Machine-learning estimates, not calculations

monoclinic Cu$_2$SiS$_3$ (010) on top of tetragonal Ag$_2$BaGeS$_4$ (110); estimated r2SCAN+rVV10; work of separation 0.64 J/m²
perovskite NdScO$_3$ (001) on top of tetragonal ZnSnP$_2$ (110); estimated r2SCAN+rVV10; work of separation 1.28 J/m²
fcc Cu (110) on top of monoclinic TaTe$_2$ (20$\bar{1}$); estimated r2SCAN+rVV10; work of separation 1.24 J/m²
α-Ti$_3$SiC$_2$ (0001) on top of D022 NbGa$_3$ (001); estimated r2SCAN+rVV10; work of separation 4.17 J/m²
cubic YZn (110) on top of cubic KMnF$_3$ (100); estimated r2SCAN+rVV10 (remark: this method failed a lab check: work of separation); work of separation 2.24 J/m²
Sr(001) on C(111) (diamond structure); estimated r2SCAN+rVV10 (remark: this method failed its lab check); work of separation 1.25 J/m²
TaN (10$\bar{1}$0) (P$\bar{6}$2m) on top of C15 HfMo$_2$ (110); estimated r2SCAN+rVV10; work of separation 4.81 J/m²
P63/mmc Zn(0001) on P4/mbm Hf3Si2(110); estimated r2SCAN+rVV10; work of separation 3.12 J/m²
orthorhombic HfSi (110) on top of γ-Sr$_2$GeSe$_4$ (010); estimated r2SCAN+rVV10 (remark: this method failed a lab check: work of separation); work of separation 1.02 J/m²
P-6m2 MoP(0001) on P4/mmm TaRu(110); estimated r2SCAN+rVV10; work of separation 5.5 J/m²
Na (110)/brookite-structured TiO$_2$ (110) stack; estimated r2SCAN+rVV10 (remark: this method failed a lab check: a work of adhesion's change between two substrates); work of separation 1.37 J/m²
Pb (001)/C-terminated W$_2$C (110) stack; estimated r2SCAN+rVV10 (remark: this method has passed no lab check, and failed one on pairs that react); work of separation 1.41 J/m²
MAX-phase V$_2$GaC (0001) on top of body-centered tetragonal In (001); estimated r2SCAN+rVV10; work of separation 3.03 J/m²
Fm-3m Ni(110) on P4132 Mo3Al2C(110); estimated r2SCAN+rVV10; work of separation 4.58 J/m²
Pm-3m Ni3Si(100) on Fm-3m TbAs(100); estimated r2SCAN+rVV10; work of separation 2.85 J/m²
hexagonal LiPd (10-11) deposited on hexagonal BaNiO3 (11-20); estimated r2SCAN+rVV10 (remark: this method failed a lab check: work of separation); work of separation 1.79 J/m²
α-GaGeTe (0001) on top of cubic BaTe (100); estimated r2SCAN+rVV10; work of separation 0.28 J/m²
cubic Sc$_3$InN (100) on top of tetragonal HfH$_2$ (112); estimated r2SCAN+rVV10; work of separation 2.74 J/m²
hexagonal AuSn (10$\bar{1}$0) on top of rhombohedral KSmS$_2$ (0001); estimated r2SCAN+rVV10 (remark: this method failed a lab check: work of separation); work of separation 0.3 J/m²
monoclinic NbAs$_2$ (001) on top of trirutile MgTa$_2$O$_6$ (101); estimated r2SCAN+rVV10 (remark: this method failed a lab check: work of separation); work of separation 1.09 J/m²
Pnma SrNbO3(010) on P-4m2 AlInAs2(001) [zincblende (100)]; estimated r2SCAN+rVV10 (remark: this method failed a lab check: work of separation); work of separation 1.45 J/m²
orthorhombic Co$_2$Si (101) on top of rhombohedral GeSb$_2$Te$_4$ (0001); estimated r2SCAN+rVV10 (remark: this method failed a lab check: work of separation); work of separation 1.69 J/m²
pyrite-type CuS$_2$ (100) on top of cubic ScPd$_3$ (100); estimated r2SCAN+rVV10; work of separation 2.38 J/m²
Sr (111)/LaOBr (001) stack; estimated r2SCAN+rVV10 (remark: this method failed a lab check: a work of adhesion's change between two substrates); work of separation 0.4 J/m²
orthorhombic BaPd (111) on top of β-Zr$_2$N$_2$S (0001); estimated r2SCAN+rVV10 (remark: this method failed a lab check: work of separation); work of separation 1.16 J/m²
monoclinic LaVO$_4$ (010) on top of rhombohedral MgAl$_2$Se$_4$ (0001); estimated r2SCAN+rVV10; work of separation 0.23 J/m²
hexagonal FeSn (0001) on top of hexagonal SrPd$_5$ (0001); estimated r2SCAN+rVV10; work of separation 3.82 J/m²
hexagonal WC (10$\bar{1}$0) on top of cubic NbO (110); estimated r2SCAN+rVV10; work of separation 2.46 J/m²
hexagonal LiO (0001) on top of tetragonal AgGaSe$_2$ (103); estimated r2SCAN+rVV10; work of separation 0.58 J/m²
orthorhombic Pt$_3$Ge$_2$ (001) on top of hexagonal Pt$_2$Si$_3$ (10$\bar{1}$0); estimated r2SCAN+rVV10; work of separation 2.03 J/m²
pyrite-type PdAs$_2$ (111) on top of body-centered tetragonal In (101); estimated r2SCAN+rVV10; work of separation 1.71 J/m²
Fm-3m DyH2(111) on Fm-3m La(100); estimated r2SCAN+rVV10; work of separation 1.42 J/m²